Within ML-r²SCAN, a La3BiO6(010) slab [P2_1/c] is found to have an ionization potential (IP) of 4.80 eV.
Within ML-r2SCAN+rVV10, amorphous Al64Y36 oxide (remark: a learned potential made the glass) is found to have a mass density (ρ) of 3.97 g/cm^3.
Within ML-r²SCAN, Ni3Ga2Ge [Imma] is found to have a G of 65 GPa.
a GaCu7Ag4O8(10-11) slab [P6/mmm] was studied in ML-r²SCAN, where its surface energy per unit area equals 0.71 J m⁻².